ML estimates for materials that may not exist (not calculations).

* InxGa1−xAs (x = 0.4375)–Al0.5Ga0.5As0.5Sb0.5 heterointerface, strained to InP (001): ML-HSE06+SOC predicted energy gap of Al0.5Ga0.5As0.5Sb0.5 1.43 eV
* ZnHfAs2 (space group #123): ML-r2SCAN meta-GGA 400–700 nm absorption cross section per volume of a sphere in water in the small-particle limit 13.9 μm²/μm³
* Pd2SnSi4 (space group #123): ML-r2SCAN meta-GGA average acoustic velocity 2.49 km/s
* Hg2BaF6 (space group #162): ML-r2SCAN meta-GGA total integrated IR intensity 1845 km/mol
* Sn2TeS (space group Pmn21): ML-r2SCAN+rVV10 maximum phonon gap 19 cm^-1
* TaPd4Ca2Sb3 (space group #115): ML-r2SCAN meta-GGA N(EF) including spin-orbit coupling 0.503 per eV per atom
* BiMg3As2P (space group #82): ML-r2SCAN+rVV10 volumetric mass density 4.31 g/cm^3
* R-3m RbLaSe2(11-20) on P-4m2 AlInAs2(100) [zincblende (110)]: ML-r2SCAN+rVV10 interfacial dipole shift -1.62 eV